Estimates, from a fitted model

For each compound: ML-estimated enthalpy of formation [eV/atom]; ML-estimated Young's modulus [gigapascals]; ML-estimated thermal conductivity λ [W/(m K)]; ML-estimated volume per atom [Å³/atom]
Ca2ZnSi2 -0.49 100 7.3 22.4
H4S0.25AsAgO5.25 (P-1) -1.1 31 0.86 10.66
Ni2C 0.07 190 26.5 9.23
Ba2PbS4 (Pbam) -1.5 43 0.77 28.6
V2Ga3 -0.23 200 5.3 14.63
RbInS2O6 -1.7 38 1.72 15.98
TcHO4 -1.3 29 2.77 12.90
sodium lanthanum oxide -3.0 110 3.30 15.98
Ca3O2 -2.5 70 9.5 20.2
YbPd5Pt -0.43 150 32.8 16.07
AlIO -2.2 46 4.02 23.3
BaSrO3 -2.5 90 1.35 17.06
Ga9Ni3Pt -0.39 150 38.0 15.26
Cd5F2O4 -1.6 90 3.98 13.77
SbAu3 0.00 57 23.7 18.94
CrAg2 0.12 100 33.2 16.67
Zr3Pt7 -1.0 210 13.0 16.64
Co0.3Mn0.7Pt -0.40 230 43.7 14.25
BaSr(TaO3)2 -3.2 230 48.3 13.33
Pt2MnSn -0.58 100 29.9 16.36
Cs9Na3SrCr7O28 -2.1 36 1.21 18.84
Rb2NaNdCl6 -2.4 26 0.81 30.8
Cs2CeAgCl6 -2.2 26 0.52 32.3
Sr3N -0.51 18 29.6 36.8